Surrogate-model predictions

Formula & Symmetry & System & Theory & Remark & Result \\
\hline
AlN & - & pair made of substitutional manganese on the aluminum site and substitutional magnesium on the aluminum site & ML-predicted HSE06 & shallow levels aren't counted & (1-/2-) CTL above the VBM 3.02 eV \\
Si & - & pair made of a palladium substitutional and a boron substitutional & ML-estimated HSE06 & shallow levels aren't counted & (1+/0) CTL above the VBM 0.31 eV \\
C & Fd-3m & Si on C's site next to interstitial Be & ML-HSE06 & shallow levels aren't counted & (1+/0) CTL above the VBM 3.26 eV \\
alpha-quartz SiO2 & P3221 & pair made of substitutional lithium on the silicon site and substitutional carbon on the silicon site & ML-estimated HSE06 & shallow levels aren't counted & (1-/2-) CTL above the VBM 3.74 eV \\
wurtzite GaN & P63mc & vacancy of N next to interstitial Ga & surrogate HSE06 & shallow levels aren't counted & (3+/2+) CTL above the VBM 1.19 eV \\
4H-SiC & - & pair made of nitrogen at an interstitial site and substitutional aluminum on the silicon site & ML-HSE06 & shallow levels aren't counted & (1-/2-) CTL above the VBM 2.65 eV \\
beta-Ga2O3 & C2/m & Ba on Ga's site next to interstitial N & ML-predicted HSE06 & shallow levels aren't counted & (1+/0) CTL above the VBM 1.79 eV \\
GaP & - & pair made of a phosphorus-site vacancy and substitutional beryllium on the gallium site & estimated HSE06 & shallow levels aren't counted & (2+/0) CTL above the VBM 0.48 eV \\
ZnTe & F-43m & interstitial C next to interstitial Na & estimated HSE06 & shallow levels aren't counted & (1+/0) CTL above the VBM 1.06 eV \\
Si2N2O & Cmc21 & pair made of fluorine at an interstitial site and substitutional calcium on the silicon site & ML-HSE06 & shallow levels aren't counted & (1-/2-) CTL above the VBM 2.68 eV \\
rutile GeO2 & - & pair made of substitutional tantalum on the germanium site and substitutional fluorine on the oxygen site & ML-estimated HSE06 & shallow levels aren't counted & (2+/0) CTL above the VBM 3.66 eV \\
zircon (ZrSiO4) & - & pair made of substitutional selenium on the oxygen site and substitutional sodium on the silicon site & surrogate HSE06 & shallow levels aren't counted & (3+/2+) CTL above the VBM 0.87 eV \\
tetragonal TiSrO3 & - & pair made of substitutional zirconium on the titanium site and substitutional arsenic on the titanium site & surrogate HSE06 & shallow levels aren't counted & (1+/1-) CTL above the VBM 2.96 eV \\
GaAs & - & pair made of manganese at an interstitial site and substitutional tellurium on the arsenic site & ML-predicted HSE06 & shallow levels aren't counted & (2+/1+) CTL above the VBM 0.55 eV \\
alpha-Al2O3 & - & pair made of a native oxygen interstitial and substitutional iron on the aluminum site & ML-predicted HSE06 & shallow levels aren't counted & (3-/4-) CTL above the VBM 8.03 eV \\
CaF2 & Fm-3m & pair made of substitutional sulfur on the fluorine site and substitutional beryllium on the calcium site & ML-HSE06 & shallow levels aren't counted & (4+/3+) CTL above the VBM 0.78 eV \\
HfZrO4 & Pc & Na on Hf's site next to interstitial Cu, an ordered alloy & ML-predicted HSE06 & shallow levels aren't counted & (1-/2-) CTL above the VBM 3.08 eV \\
m-ZrO2 & - & pair made of substitutional tin on the zirconium site and substitutional lithium on the zirconium site & ML-HSE06 & shallow levels aren't counted & (1-/3-) CTL above the VBM 1.79 eV \\
tungstenite (WS2) & P63/mmc & pair made of nickel at an interstitial site and substitutional molybdenum on the tungsten site & ML-HSE06 & shallow levels aren't counted & (1+/0) CTL above the VBM 0.65 eV \\
hexagonal La2O3 & P-3m1 & pair made of substitutional zinc on the lanthanum site and substitutional tantalum on the lanthanum site & ML-predicted HSE06 & shallow levels aren't counted & (2+/1+) CTL above the VBM 0.66 eV \\
2H-WSe2 & - & pair made of substitutional barium on the tungsten site and substitutional barium on the tungsten site & surrogate HSE06 & shallow levels aren't counted & (1-/2-) CTL above the VBM 1 eV \\
ceria (CeO2) & - & pair made of substitutional scandium on the cerium site and substitutional phosphorus on the cerium site & ML-HSE06 & shallow levels aren't counted & (0/2-) CTL above the VBM 3.13 eV \\
anatase TiO2 & I41/amd & pair made of chromium at an interstitial site and substitutional germanium on the titanium site & surrogate HSE06 & shallow levels aren't counted & (1+/0) CTL above the VBM 3.55 eV \\
cubic Sc2O3 & - & pair made of substitutional silicon on the oxygen site and substitutional niobium on the scandium site & surrogate HSE06 & shallow levels aren't counted & (6+/4+) CTL above the VBM 2.22 eV \\